Calculated results with some random noise added

{"compound": "InGaZnO4 (IGZO)", "space_group": "P2/m", "system": "complex formed by tungsten incorporated on the indium sublattice and fluorine incorporated on the oxygen sublattice, an ordered alloy", "method": "approximate HSE06 hybrid DFT", "remark": "at or just beyond a band edge in HSE06", "transition level below conduction band (+2/+1) [eV]": -0.55}
{"compound": "cubic scandium oxide", "space_group": "Ia-3", "system": "complex formed by fluorine incorporated on the oxygen sublattice and fluorine incorporated on the oxygen sublattice", "method": "approximate HSE06 hybrid DFT", "binding energy (positive if they attract) (F_O(-1) + F_O(0) → F_O–F_O(-1)) [eV]": 0.39}
{"compound": "rutile tin dioxide", "system": "complex formed by a tin-site vacancy and fluorine incorporated on the oxygen sublattice", "method": "approximate HSE06 hybrid DFT", "remark": "the host may rearrange around F_O–v_Sn(+1); F_O–v_Sn can rearrange into a lower defect; v_Sn(0) can rearrange into a lower defect; the host may rearrange around v_Sn(0); v_Sn can rearrange into a lower defect", "binding energy (positive if they attract) (F_O(+1) + v_Sn(0) → F_O–v_Sn(+1)) [eV]": 1.51}
{"compound": "cubic calcium fluoride", "system": "complex formed by a calcium-site vacancy and sodium incorporated on the calcium sublattice", "method": "approximate HSE06 hybrid DFT", "remark": "Na_Ca–v_Ca(-3) may not be converged", "transition level above valence band (-2/-3) [eV]": 2.66}
{"compound": "diamond cubic Si", "space_group": "Fd-3m", "system": "In on Si's site next to interstitial F", "method": "approximate HSE06 hybrid DFT", "binding energy (positive if they attract) (Fermi level at the valence band's top) [eV]": 0.84}
{"compound": "β-gallium oxide", "system": "complex formed by an oxygen interstitial and fluorine incorporated on the oxygen sublattice", "method": "approximate HSE06 hybrid DFT", "remark": "the host may rearrange around F_O–O_i(+2); the host may rearrange around F_O–O_i(+1)", "transition level above valence band (+2/+1) [eV]": 1.57}
{"compound": "diamond-cubic germanium", "space_group": "Fd-3m", "system": "calcium interstitial migration, q = +2", "method": "approximate r2SCAN meta-GGA", "migration barrier (in all three dimensions) [eV]": 0.87}
{"compound": "ZnTe", "space_group": "F-43m", "system": "Ti migration by the vacancy mechanism, zinc-blende, on Zn's site, paired with a vacancy of Zn, charge 0", "method": "approximate r2SCAN meta-GGA", "migration barrier (in all three dimensions) [eV]": 1.28}
{"compound": "rocksalt magnesium oxide", "system": "complex formed by titanium incorporated on the magnesium sublattice and aluminum incorporated on the magnesium sublattice", "method": "approximate HSE06 hybrid DFT", "binding energy (positive if they attract) (Al_Mg(+1) + Ti_Mg(+2) → Al_Mg–Ti_Mg(+3)) [eV]": -1.17}
{"compound": "wurtzite GaN", "space_group": "P63mc", "system": "Cd on Ga's site next to Li on Ga's site", "method": "approximate HSE06 hybrid DFT", "remark": "the host may rearrange around Cd_Ga–Li_Ga(+1)", "binding energy (positive if they attract) (Cd_Ga(0) + Li_Ga(+1) → Cd_Ga–Li_Ga(+1)) [eV]": 1.28}
{"compound": "TiO2", "space_group": "P42/mnm", "system": "Mg migration by the vacancy mechanism, rutile, on Ti's site, paired with a vacancy of Ti, charge -6", "method": "approximate r2SCAN meta-GGA", "remark": "1 of the search's elastic bands or relaxations gave no result, which could hide a lower path; The guest and the vacancy have formal charges of one sign, so they may repel, and be kept together only by the definition", "migration barrier (in all three dimensions) [eV]": 2.22}
{"compound": "monoclinic zirconia", "space_group": "P21/c", "system": "complex formed by an oxygen-site vacancy and yttrium incorporated on the zirconium sublattice", "method": "approximate HSE06 hybrid DFT", "binding energy (positive if they attract) (Y_Zr(-1) + v_O(+1) → Y_Zr–v_O(0)) [eV]": 0.48}
{"compound": "4H-silicon carbide", "system": "complex formed by a silicon-site vacancy and arsenic incorporated on the silicon sublattice", "method": "approximate HSE06 hybrid DFT", "remark": "As_Si–v_Si can rearrange into a lower defect", "transition level above valence band (-2/-3) [eV]": 3.28}
{"compound": "bixbyite indium oxide", "space_group": "Ia-3", "system": "complex formed by fluorine in an interstitial position and molybdenum incorporated on the indium sublattice", "method": "approximate HSE06 hybrid DFT", "remark": "F_i can rearrange into a lower defect", "binding energy (positive if they attract) (Mo_In(+2) + F_i(-1) → Mo_In–F_i(+1)) [eV]": 0.79}
{"compound": "ordered Hf0.5Zr0.5O2", "space_group": "Pc", "system": "complex formed by a hafnium-site vacancy and tantalum incorporated on the hafnium sublattice, an ordered alloy", "method": "approximate HSE06 hybrid DFT", "transition level above valence band (-1/-3) [eV]": 2.19}
{"compound": "alpha-alumina", "system": "complex formed by hafnium incorporated on the aluminum sublattice and carbon incorporated on the aluminum sublattice", "method": "approximate HSE06 hybrid DFT", "remark": "C_Al–Hf_Al(-2) has rearranged away from the named sites; the host may rearrange around C_Al(-3)", "binding energy (positive if they attract) (C_Al(-3) + Hf_Al(+1) → C_Al–Hf_Al(-2)) [eV]": 2.48}